Machine-learning estimates, not calculations

Sr(001) on top of rutile-type OsO2(110) by surrogate r2SCAN+rVV10 (remark: this method has passed no lab check, and failed one on pairs that react) → work of separation 2.82 J/m²
Fm-3m Ir(100) on P63/mmc Ti(0001) by surrogate r2SCAN+rVV10 → work of separation 7.21 J/m²
Im-3m W(100) on I4/mcm Zr2Ni(101) by surrogate r2SCAN+rVV10 → work of separation 5.17 J/m²
Ir(110)/HfMo2(110) interface by surrogate r2SCAN+rVV10 → work of separation 6.88 J/m²
CuAu3(110)/BaAg5(0001) interface by surrogate r2SCAN+rVV10 → work of separation 2.29 J/m²
Ru(10-10)/Ca2PI(0001) interface by surrogate r2SCAN+rVV10 (remark: this method failed a lab check: work of separation) → work of separation 0.84 J/m²
Cu(001) on top of N-ended ε-Fe2N-type Ta2N(0001) by surrogate r2SCAN+rVV10 (remark: this method has passed no lab check, and failed one on pairs that react) → work of separation 2.13 J/m²
Ge3N4(10-10)/AlInP2(112) [zincblende (110)] interface by surrogate r2SCAN+rVV10 → work of separation 2.13 J/m²
Cd(0001) on top of spinel-type ZnAl2O4(001) by surrogate r2SCAN+rVV10 (remark: this method failed a lab check: a work of adhesion's change between two substrates) → work of separation 0.51 J/m²
NbPd3(101)/La2BiO2(101) interface by surrogate r2SCAN+rVV10 → work of separation 2.62 J/m²
P-4m2 InGaP2(001) [zincblende (100)] on R-3m Cs2O(10-14) by surrogate r2SCAN+rVV10 → work of separation 1.13 J/m²
Rh(001) on top of orthorhombic perovskite-type NaTaO3(010) by surrogate r2SCAN+rVV10 (remark: this method failed a lab check: a work of adhesion's change between two substrates) → work of separation 0.89 J/m²
HoTl(111)/Pb(111) interface by surrogate r2SCAN+rVV10 → work of separation 1.44 J/m²
TiN(001) on top of Ti-ended 211 MAX-type Ti2SnC(0001) by surrogate r2SCAN+rVV10 (remark: this method has passed no lab check, and failed one on pairs that react) → work of separation 3.02 J/m²
NbP(101)/In(101) interface by surrogate r2SCAN+rVV10 → work of separation 1.95 J/m²
Hf5Ge3(10-10)/TbMg(110) interface by surrogate r2SCAN+rVV10 → work of separation 2.74 J/m²
As2S3(010)/RbBr(110) interface by surrogate r2SCAN+rVV10 → work of separation 0.23 J/m²
hexagonal La(0001)/Cr5B3(112) interface by surrogate r2SCAN+rVV10 → work of separation 3.47 J/m²
HfIr3(100)/Ni3P(110) interface by surrogate r2SCAN+rVV10 → work of separation 3.99 J/m²
F-43m YPtSb(100) on P4mm BaTiO3(100) by surrogate r2SCAN+rVV10 → work of separation 1.31 J/m²
Pa(110)/ZrS2(0001) interface by surrogate r2SCAN+rVV10 (remark: this method failed a lab check: work of separation) → work of separation 2.19 J/m²
Mg(0001) on top of TaN-ended ε-Fe2N-type Ta2N(−12−11) by surrogate r2SCAN+rVV10 (remark: this method has passed no lab check, and failed one on pairs that react) → work of separation 2.54 J/m²
MgH2(100)/cubic GaN(100) interface by surrogate r2SCAN+rVV10 → work of separation 3.18 J/m²
Pm-3m TmAu(110) on I23 Bi12GeO20(100) by surrogate r2SCAN+rVV10 (remark: this method failed a lab check: work of separation) → work of separation 2.36 J/m²